Machine-learning estimates for possibly hypothetical materials (not first-principles results):

The neutral As vacancy in cubic Ga$_{4}$SbAs$_{3}$ [P$\bar{4}$3m] (under arsenic-rich conditions) was studied in ML-r2SCAN+rVV10, where its formation energy equals 3.44 eV.
Within ML-DFT-r2SCAN, the neutral C vacancy in cubic MnFe$_{3}$C [Pm$\bar{3}$m] (under carbon-rich conditions) is found to have a formation energy of 0.02 eV.
Within ML-DFT-r2SCAN, a neutral In vacancy in SrLa3In2 [Pmm2] (In-rich) is found to have a formation energy of 2.11 eV.
Within ML-DFT-r2SCAN, the neutral C vacancy in hexagonal HfC [P$\bar{6}$m2] (under carbon-rich conditions) is found to have a formation energy of 1.43 eV.
Within ML-DFT-r2SCAN, the neutral C vacancy in tetragonal Zr$_{2}$Cr$_{4}$Al$_{3}$C$_{3}$ [I4mm] (under carbon-rich conditions) is found to have a formation energy of 1.47 eV.
The neutral Zn vacancy in orthorhombic ZnSiO$_{3}$ [Pmma] (under zinc-rich conditions) was studied in ML-r2SCAN+rVV10, where its formation energy equals 6.69 eV.
The neutral Ga vacancy in cubic GaAl$_{3}$P$_{4}$ [P$\bar{4}$3m] (under gallium-rich conditions) was studied in ML-DFT-r2SCAN, where its formation energy equals 5.15 eV.
A neutral vacant Ge site in NdAl2Ge2 [I4/mmm, No. 139] (Ge-rich chemical potentials) was studied in ML-DFT-r2SCAN, where its formation energy equals 0.50 eV.
The neutral Sn vacancy in orthorhombic SrSn$_{2}$O$_{5}$ [C222$_{1}$] (under tin-rich conditions) was studied in ML-DFT-r2SCAN, where its formation energy equals 9.05 eV.
Within ML-DFT-PBEsol, the neutral O vacancy in tetragonal Ba$_{2}$NiYPO$_{3}$ [P4/nmm] (under oxygen-rich conditions) is found to have a formation energy of 5.84 eV.
The neutral Sr vacancy in monoclinic Sr$_{6}$MoWO$_{12}$ [P2$_{1}$/c] (under strontium-rich conditions) was studied in ML-DFT-r2SCAN, where its formation energy equals 8.22 eV.
Within ML-DFT-r2SCAN, the neutral S vacancy in monoclinic Sc$_{12}$CoSb$_{4}$TeS$_{3}$ [Cm] (under sulfur-rich conditions) is found to have a formation energy of 4.78 eV.
The neutral Cu vacancy in orthorhombic Cu$_{2}$GeS$_{3}$ [Imm2] (under copper-rich conditions) was studied in ML-r2SCAN+rVV10, where its formation energy equals 0.44 eV.
Within ML-DFT-r2SCAN, a neutral N vacancy in GaTi2PtN [I4/mcm] (N-rich) is found to have a formation energy of 3.79 eV.
The neutral P vacancy in monoclinic CrP$_{4}$ [C2/c] (under phosphorus-rich conditions) was studied in ML-DFT-r2SCAN, where its formation energy equals 1.96 eV.
The neutral Ca vacancy in tetragonal CaAl$_{2}$Sn$_{2}$ [P4/nmm] (under calcium-rich conditions) was studied in ML-DFT-r2SCAN, where its formation energy equals 1.96 eV.
Within ML-r2SCAN+rVV10, the neutral Cs vacancy in orthorhombic CsCo$_{2}$Se$_{3}$ [Cmcm] (under cesium-rich conditions) is found to have a formation energy of 3.52 eV.
Within ML-DFT-r2SCAN, a neutral Co vacancy in Ca3Co2O6 [R-3c] (Co-rich) is found to have a formation energy of 3.87 eV.
Within ML-DFT-r2SCAN, the neutral Au vacancy in tetragonal Mn$_{3}$Au$_{2}$ [P4/mbm] (under gold-rich conditions) is found to have a formation energy of 1.69 eV.
The neutral Li vacancy in rhombohedral LiTaO$_{3}$ [R3c] (under lithium-rich conditions) was studied in ML-DFT-r2SCAN, where its formation energy equals 5.64 eV.
Within ML-DFT-r2SCAN, the neutral Rh vacancy in cubic Li$_{2}$RhAl [F$\bar{4}$3m] (under rhodium-rich conditions) is found to have a formation energy of 1.93 eV.
A neutral O vacancy in ZnSrTa2O7 [Imma] (O-rich) was studied in ML-DFT-HSE06, where its formation energy equals 5.26 eV.
Within ML-r2SCAN+rVV10, the neutral Sb vacancy in orthorhombic CaAg$_{2}$Sb$_{2}$ [Cmcm] (under antimony-rich conditions) is found to have a formation energy of 0.86 eV.
The neutral N vacancy in orthorhombic V$_{7}$MoN$_{8}$ [Amm2] (under nitrogen-rich conditions) was studied in ML-DFT-r2SCAN, where its formation energy equals 2.41 eV.